A fitted model's guesses for real and hypothetical materials (not simulated directly).

Calculations on amorphous C89H11 at 2.375 g/cm³ with ML-r²SCAN+rVV10 (remark: a learned potential made the glass) yield a Young modulus of 316 GPa. Calculations on amorphous Zr57Lu27Cu10Si6 oxynitride with 13% N with ML-r²SCAN+rVV10 (remark: a learned potential made the glass) yield a Young modulus of 127 GPa. With ML-r²SCAN+rVV10, we obtain for amorphous Ag-S-Te (26 at.% S and 18 at.% Te, balance Ag) (remark: a learned potential made the glass) a Young modulus of 36.9 GPa. With ML-r²SCAN+rVV10, we obtain for amorphous In-Sn-Al-Zn-O (cation ratio In:Sn:Al:Zn = 30:27:23:20) (remark: a learned potential made the glass) a Young modulus of 119 GPa. Calculations on amorphous Fe-Co-P-Ni (33 at.% Co, 21 at.% P and 13 at.% Ni, balance Fe) with ML-r2SCAN (remark: a learned potential made the glass; the modulus is about 15% above a fully relaxed glass's) yield a Young modulus of 151 GPa. With ML-r²SCAN+rVV10, we obtain for amorphous Si-Al-Na-O (cation ratio Si:Al:Na = 71:25:4) (remark: a learned potential made the glass) a Young modulus of 73 GPa. Calculations on amorphous Te-B (35 at.% B, balance Te) with ML-r2SCAN (remark: a learned potential made the glass; the modulus is about 15% above a fully relaxed glass's) yield a Young modulus of 25.6 GPa. With ML-r²SCAN+rVV10, we obtain for amorphous Zr-Ti-Hf-Zn-O (cation ratio Zr:Ti:Hf:Zn = 63:16:14:7) (remark: a learned potential made the glass) a Young modulus of 137 GPa. Calculations on amorphous La-Si-Hf-Al-O (cation ratio La:Si:Hf:Al = 58:30:8:4) with ML-r²SCAN+rVV10 (remark: a learned potential made the glass) yield a Young modulus of 83 GPa. With ML-r²SCAN+rVV10, we obtain for amorphous Si25.1Zr12.3O38.2N24.4 (remark: a learned potential made the glass) a Young modulus of 130 GPa. Calculations on amorphous S-K (23 at.% K, balance S) with ML-r²SCAN+rVV10 (remark: a learned potential made the glass) yield a Young modulus of 13.5 GPa. Calculations on amorphous Ga-Se-Ca (32 at.% Se and 23 at.% Ca, balance Ga) with ML-r²SCAN+rVV10 (remark: a learned potential made the glass) yield a Young modulus of 52.6 GPa. With ML-r²SCAN+rVV10, we obtain for amorphous Si29.4Zr8.7Y1.6O23.5N36.8 (remark: a learned potential made the glass) a Young modulus of 160 GPa. With ML-r²SCAN+rVV10, we obtain for amorphous Sb-Te-Si-Ge (33 at.% Te, 20 at.% Si and 7 at.% Ge, balance Sb) (remark: a learned potential made the glass) a Young modulus of 28.8 GPa. With ML-r²SCAN+rVV10, we obtain for amorphous Sn-In-Ge-O (cation ratio Sn:In:Ge = 40:36:24) (remark: a learned potential made the glass) a Young modulus of 107 GPa. Calculations on amorphous Fe-Hf-Si (20 at.% Hf and 4 at.% Si, balance Fe) with ML-r2SCAN (remark: a learned potential made the glass; the modulus is about 15% above a fully relaxed glass's) yield a Young modulus of 131 GPa. Calculations on amorphous Ge13W12Te15Se60 with ML-r²SCAN+rVV10 (remark: a learned potential made the glass) yield a Young modulus of 18.7 GPa. Calculations on amorphous S-Se-Ti-Ag (35 at.% Se, 18 at.% Ti and 5 at.% Ag, balance S) with ML-r²SCAN+rVV10 (remark: a learned potential made the glass) yield a Young modulus of 26.1 GPa. With ML-r²SCAN+rVV10, we obtain for amorphous Sr-La-Hf-O (cation ratio Sr:La:Hf = 73:16:11) (remark: a learned potential made the glass) a Young modulus of 60 GPa. With ML-r²SCAN+rVV10, we obtain for amorphous P-Ti-Ba-O (cation ratio P:Ti:Ba = 83:11:6) (remark: a learned potential made the glass) a Young modulus of 53 GPa. Calculations on amorphous Fe-Mo (27 at.% Mo, balance Fe) with ML-r2SCAN (remark: a learned potential made the glass; the modulus is about 15% above a fully relaxed glass's) yield a Young modulus of 153 GPa. Calculations on amorphous Zr15.1Al15.1Hf10.6O29.6N29.6 with ML-r²SCAN+rVV10 (remark: a learned potential made the glass) yield a Young modulus of 159 GPa. Calculations on amorphous N-C-In (28 at.% C and 27 at.% In, balance N, density 3.157 g/cm³) with ML-r²SCAN+rVV10 (remark: a learned potential made the glass) yield a Young modulus of 275 GPa. Calculations on amorphous Ge60N35O5 at 2.537 g/cm³ with ML-r²SCAN+rVV10 (remark: a learned potential made the glass) yield a Young modulus of 133 GPa. With ML-r²SCAN+rVV10, we obtain for amorphous O-Si-H (30 at.% Si and 16 at.% H, balance O, density 2.550 g/cm³) (remark: a learned potential made the glass) a Young modulus of 101 GPa. With ML-r²SCAN+rVV10, we obtain for amorphous Pb-Ge-O (cation ratio Pb:Ge = 59:41) (remark: a learned potential made the glass) a Young modulus of 36.4 GPa. Calculations on amorphous Lu-Sr-Al-O (cation ratio Lu:Sr:Al = 77:16:7) with ML-r²SCAN+rVV10 (remark: a learned potential made the glass) yield a Young modulus of 104 GPa. With ML-r2SCAN, we obtain for amorphous Mg28Si50W22 (remark: a learned potential made the glass; the modulus is about 15% above a fully relaxed glass's) a Young modulus of 122 GPa. With ML-r²SCAN+rVV10, we obtain for amorphous Hf20.2Sc18.6O47.1N14.1 (remark: a learned potential made the glass) a Young modulus of 151 GPa. With ML-r2SCAN, we obtain for amorphous Al-Co (48 at.% Co, balance Al) (remark: a learned potential made the glass; the modulus is about 15% above a fully relaxed glass's) a Young modulus of 154 GPa. With ML-r²SCAN+rVV10, we obtain for amorphous Sb42Ge16Te29Se13 (remark: a learned potential made the glass) a Young modulus of 25.7 GPa. With ML-r²SCAN+rVV10, we obtain for amorphous Se-Si-Ge (31 at.% Si and 7 at.% Ge, balance Se) (remark: a learned potential made the glass) a Young modulus of 15.7 GPa.